# Estimates from a network trained on simulations for known or invented materials (not simulated directly)

Q: What does ML-r2SCAN meta-GGA give for AgRhHf$_{4}$ [No. 123]?
A: The plasma energy ħω_p is 3.6 eV.

Q: What does ML-r2SCAN meta-GGA give for Sn$_{3}$CoCa$_{2}$P$_{4}$ [No. 164]?
A: The plasma energy ħω_p is 2.5 eV.

Q: What does ML-r2SCAN meta-GGA give for Ba3Sr3Zn2In [P-62m]?
A: The plasma energy ħω_p is 1.9 eV.

Q: What does ML-r2SCAN meta-GGA give for Mo$_{2}$Nb$_{3}$In [No. 194]?
A: The plasma energy ħω_p is 3.3 eV.

Task: estimate the ML-r2SCAN meta-GGA result for PdHoAs [No. 62].
Answer: plasma energy ħω_p 0.6 eV

Q: What does ML-r2SCAN meta-GGA give for GaRh$_{4}$MgSc$_{2}$ [No. 166]?
A: The plasma energy ħω_p is 4.4 eV.

Task: estimate the ML-r2SCAN meta-GGA result for CaY3Pt4 [Pm].
Answer: plasma energy ħω_p 3.7 eV

Q: What does ML-r2SCAN+rVV10 give for Pt$_{2}$La$_{3}$Sb$_{4}$ [No. 123]?
A: The plasma energy ħω_p is 3.3 eV.

Q: What does ML-r2SCAN meta-GGA give for Ag$_{7}$Cu$_{8}$Al$_{6}$Sr$_{2}$H$_{3}$ [No. 217]?
A: The plasma energy ħω_p is 3.9 eV.

Q: What does ML-r2SCAN meta-GGA give for Y4Mg3 [I4/mmm]?
A: The plasma energy ħω_p is 2.7 eV.

Q: What does ML-r2SCAN meta-GGA give for Ba14Ga12P2Au9 [Cmmm]?
A: The plasma energy ħω_p is 1.9 eV.

Task: estimate the ML-r2SCAN meta-GGA result for Cr$_{4}$U$_{3}$O$_{12}$ [No. 204].
Answer: plasma energy ħω_p 0.8 eV

Q: What does ML-r2SCAN meta-GGA give for WSc$_{3}$B$_{7}$ [No. 191]?
A: The plasma energy ħω_p is 3.2 eV.

Task: estimate the ML-r2SCAN+rVV10 result for Sn$_{3}$Tl$_{3}$PuCe$_{3}$S$_{14}$ [No. 119].
Answer: plasma energy ħω_p 0.4 eV

Task: estimate the ML-r2SCAN meta-GGA result for YFe3Ge2 [P63/mmc].
Answer: plasma energy ħω_p 4.1 eV

Q: What does ML-r2SCAN meta-GGA give for Al$_{3}$Co$_{4}$Fe [No. 123]?
A: The intraband plasma energy at the r2SCAN level is 4.1 eV.

Q: What does ML-r2SCAN meta-GGA give for Pd$_{12}$Bi$_{3}$Mn$_{2}$Mg$_{2}$Sr$_{2}$ [No. 3]?
A: The plasma energy ħω_p is 2.9 eV.

Q: What does ML-r2SCAN meta-GGA give for Sn$_{6}$Ru$_{4}$Ca [No. 121]?
A: The plasma energy ħω_p is 1.4 eV.

Q: What does ML-r2SCAN meta-GGA give for Pd$_{3}$Mg$_{2}$Sc [No. 217]?
A: The plasma energy ħω_p is 5.3 eV.

Task: estimate the ML-r2SCAN meta-GGA result for Ga$_{5}$ZnMg [No. 123].
Answer: plasma energy ħω_p 8.8 eV

Q: What does ML-r2SCAN+rVV10 give for Ca$_{4}$Ba$_{2}$Sb$_{2}$P [No. 53]?
A: The plasma energy ħω_p is 1.2 eV.

Q: What does ML-r2SCAN meta-GGA give for Sc8Si [I4/mmm]?
A: The plasma energy ħω_p is 2.0 eV.

Task: estimate the ML-r2SCAN meta-GGA result for GaInPt$_{6}$ [No. 137].
Answer: plasma energy ħω_p 4.3 eV

Task: estimate the ML-r2SCAN meta-GGA result for AuHf$_{3}$CN [No. 164].
Answer: plasma energy ħω_p 3.2 eV

Task: estimate the ML-r2SCAN meta-GGA result for Rh$_{2}$InPd$_{3}$ [No. 63].
Answer: plasma energy ħω_p 3.9 eV

Q: What does ML-r2SCAN meta-GGA give for CoSrC [No. 62]?
A: The plasma energy ħω_p is 1.8 eV.

Task: estimate the ML-r2SCAN meta-GGA result for Ga$_{3}$Ce$_{5}$ [No. 140].
Answer: plasma energy ħω_p 1.5 eV

Q: What does ML-r2SCAN meta-GGA give for Au$_{11}$IrGa$_{6}$Sr$_{10}$ [No. 71]?
A: The plasma energy ħω_p is 2.8 eV.

Task: estimate the ML-r2SCAN+rVV10 result for GaGeAs [No. 166].
Answer: plasma energy ħω_p 1.1 eV

Q: What does ML-r2SCAN+rVV10 give for Nb$_{4}$Te$_{3}$PS [No. 55]?
A: The plasma energy ħω_p is 2.0 eV.

Task: estimate the ML-r2SCAN meta-GGA result for Ag3Te2 [R32].
Answer: plasma energy ħω_p 3.1 eV

Q: What does ML-r2SCAN meta-GGA give for Al$_{3}$MoV$_{12}$ [No. 47]?
A: The plasma energy ħω_p is 2.3 eV.